The numbers that follow are not calculations or measurements: all are machine-learned estimates of what the specified method would give. Some random noise has been added.

The entry for substitutional Sr on the Si site paired with Sb at a site normally held by Ge at nearest-neighbour distance in SiGe records the ML-estimated HSE06 pair dissociation energy (energy needed to split the neutral pair into isolated neutral defects) as 1.6 eV.
What does ML-estimated r2SCAN give for the segregation energy per atom (most stable interface position minus a position inside the semiconductor) of an extra W atom between lattice sites at the boundary between Si(110) and a film of PtSn4 (remark: an idealized interface)? -1.9 eV.
The ML-estimated HSE06 data give the neutral-pair binding energy (positive when the pair is more stable than its separate neutral parts) for one Sc atom in place of a host Ga atom paired with substitutional Se on the Sb site at nearest-neighbour distance in zinc-blende GaSb as 1.0 eV.
The ML-estimated r2SCAN data give the work of separation for a film of Ca(111) on Sc2O3(110) (bixbyite structure) with an amount of Cl equivalent to 1.64 ML at the interface (remark: not checked against measurements) as about 1.0 J/m².
For a system consisting of the LaSn3 (relaxed from COD 5910073)/Si(001) heterointerface hosting one N atom in an interstitial position (remark: an idealized interface), the ML-estimated r2SCAN energy of segregation (dopant at the optimal interface site minus dopant in the semiconductor) is -2.56 eV.
The ML-estimated HSE06 data give the incremental binding energy (separate cluster and interstitial minus the combined complex, all neutral) for the Nb interstitial added to a vacancy decorated with four P on adjacent substitutional sites in germanium as 3.08 eV.
The ML-estimated HSE06 functional places the pair binding energy for a vacancy on the Se sublattice as a nearest neighbour of a single Bi atom replacing Mo in monolayer MoSe2 (remark: all defects neutral) at 2.49 eV.
Density functional theory with ML-estimated r2SCAN puts the film-substrate work of separation (including relaxation, with the impurity remaining on the surface where it is more stable) for a film of Ti(0001) on rhombohedral trifluoride-type AlF3(10-10) with an amount of Cl equivalent to 1.00 ML at the interface (remark: not checked against measurements) at about 0.1 J/m2.
With exchange and correlation described by ML-estimated HSE06, the defect-pair binding energy for C on the Si sublattice and Li at an interstitial site in adjacent positions in the Si (Fd-3m) lattice (remark: all defects neutral) is 0.18 eV.
Turning to a defect pair in SiGe with one Cd atom in place of a host Ge atom next to a single Hf interstitial, the ML-estimated HSE06 neutral-pair binding energy amounts to 2.1 eV.
For reference, the ML-estimated r2SCAN work of separation (relaxed, with the impurity staying on whichever surface gives the lower energy) for an interface holding 12.1 S atoms per square nanometre between CuZn(110) and rock salt-type TaN(001) (remark: not checked against measurements) is about 0.5 J/m2.
We report the ML-estimated HSE06 neutral-pair binding energy for C on the Si sublattice as a nearest neighbour of one Be atom in place of a host Si atom in SiGe, ordered as zinc blende (the real alloy is random) as -0.2 eV.
